Surrogate-model predictions

Task: estimate the estimated HSE06 result for Sc on C's site next to Sc on Si's site in 4H-SiC (remark: shallow levels aren't counted).
Answer: +2/+1 ionization level above the VBM 0.36 eV

Q: What does estimated HSE06 give for Y at an Al site beside a P atom occupying an O site in α-Al2O3 (space group R-3c)?
A: The association energy for P_O(+1) + Y_Al(0) → P_O–Y_Al(+1) is 0.55 eV.

Q: What does ML-predicted HSE06 give for I on the Te site beside a Be atom occupying a Cd site in zinc-blende CdTe (space group F-43m)?
A: The binding energy of the neutral pair is 0.01 eV.

Task: estimate the ML-estimated HSE06 result for a complex of an Al_Hf substitution and a C_Hf substitution in hafnon, HfSiO4.
Answer: complex binding energy, Al_Hf(-1) + C_Hf(-4) → Al_Hf–C_Hf(-5) -0.76 eV

Q: What does ML-HSE06 give for tin replacing a hafnium atom next to interstitial hydrogen in monoclinic HfO2 (remark: shallow levels aren't counted)?
A: The +1/-1 charge-state transition energy above the VBM is 3.9 eV.

Q: What does ML-predicted HSE06 give for a complex of substitutional S on the O sublattice and a W_Al substitution in rhombohedral LaAlO3 (remark: shallow levels aren't counted)?
A: The energy of the -1/-2 transition above the valence band top is 5.31 eV.

Q: What does estimated HSE06 give for P on the Zn site paired with interstitial C in zinc-blende ZnSe (space group F-43m) (remark: shallow levels aren't counted)?
A: The 0/-1 ionization level above the VBM is 1.8 eV.

Q: What does surrogate HSE06 give for In occupying one Sc site and the F_O substitutional defect on neighbouring sites in bixbyite Sc2O3 (remark: shallow levels aren't counted)?
A: The ε(+1/-1) referenced to the valence band edge is 4.8 eV.